Estimates, from a fitted model

Each compound, then its ML-estimated bandgap [eV]
LaBSeO2, 3.34
Cd0.98Cu0.02Se, 1.76
Ba2YTe4.7InSe0.3 [Cmc2_1], 1.41
Cs2HgGe3O8, 3.60
Na1.96K0.04PdO2, 1.70
Fe0.8Yb0.2SiO3, 2.91
RbGaSe3, 2.05
CrCl2.9Br0.1, 2.10
TlIrSe2, 0.41
Eu4S3O4, 1.77
HfSe2Br0.4Cl11.6, 3.29
Ag2Mo0.9W0.1O4, 3.33
KBi2O4Cl [C2/m], 2.76
VZn1.95Co0.05BiO6, 2.23
Hf0.69Ti0.31Se2, 0.43
La2CuCoO6, 0.49
Lu0.995Y0.005PO4, 8.67
Na3ZnSn3As3S16, 2.22
Mg0.17Ni0.83O, 3.91
ZnIn2Se3.44Te0.56, 1.74
SrB2Se4, 2.89
LiSb3S5, 1.64
ZnCu2GeO4, 1.80
Si2IrO6, 1.61